Estimates from a network trained on simulations for known or invented materials (not first-principles results):

cubic hafnium oxide (111)/hafnium oxide (010) (Pbca) interface | ML-r2SCAN+rVV10 with HSE06 band edges | valence offset (film less substrate): 0.69 eV
P-4m2 AlGaAs2(100) [zincblende (110)] on Immm CsS(101) | ML-r2SCAN+rVV10 with HSE06 band edges | valence offset (film less substrate): 0.52 eV
rhombohedral KHoS<sub>2</sub> (0001)/hexagonal tungsten disulfide (0001) interface | ML-r2SCAN+rVV10 with HSE06 band edges (remark: 4f levels left out) | valence offset (film less substrate): 0.94 eV
cubic zinc selenide (110)/rhombohedral bismuth ferrite (11-20) interface | ML-r2SCAN+rVV10 with HSE06 band edges | valence offset (film less substrate): 1.34 eV
cubic gallium antimonide (110)/cubic gallium arsenide (110) interface | ML-r2SCAN+rVV10 with HSE06 band edges | valence offset (film less substrate): 0.40 eV
cubic zinc aluminate (100)/rhombohedral gallium oxide (10-11) interface | ML-r2SCAN+rVV10 with HSE06 band edges | valence offset (film less substrate): 0.36 eV
cubic zirconia (111)/cubic indium antimonide (110) interface | ML-r2SCAN+rVV10 with HSE06 band edges | valence offset (film less substrate): -3.49 eV
F-43m BeS(110) on P-3m1 Hf2N2S(0001) | ML-r2SCAN+rVV10 with HSE06 band edges | valence offset (film less substrate): -0.54 eV
trigonal calcium iodide (0001)/hexagonal silicon nitride (10-10) interface | ML-r2SCAN+rVV10 with HSE06 band edges | valence offset (film less substrate): -0.28 eV
C2/c Ta2O5(111) on Cmc21 Ge2ON2(110) | ML-r2SCAN+rVV10 with HSE06 band edges | valence offset (film less substrate): -0.63 eV
rhombohedral double perovskite Ba<sub>2</sub>BiSbO<sub>6</sub> (11-20)/cubic ruthenium ditelluride (100) interface | ML-r2SCAN+rVV10 with HSE06 band edges | valence offset (film less substrate): -0.62 eV
tetragonal Cu<sub>2</sub>CdSiTe<sub>4</sub> (001)/cubic barium stannate (110) interface | ML-r2SCAN+rVV10 with HSE06 band edges | valence offset (film less substrate): 2.71 eV